compound; symmetry; theory; remark; result
amorphous HfO2–SbHf interface; -; ML-DFT (r2SCAN); "a learned potential made the glass; this method failed a lab check"; Φ_m,eff 3.7 eV
amorphous Si0.15Sb0.41Te0.12Se0.32; -; ML-r2SCAN+D3; a learned potential made the glass; formation energy -0.1 eV/atom
junction between CaTiO3 and PbTiO3 (substrate: SrTiO3(001)); -; an ML model of a dielectric-dependent hybrid + spin-orbit coupling; this method failed a lab check; valence band offset ΔE_v (positive if lower in PbTiO3) -1.2 eV
H8 O18 Ru7 Si3; P1, #1; ML-r2SCAN+U+rVV10; -; shear modulus of elasticity 43 GPa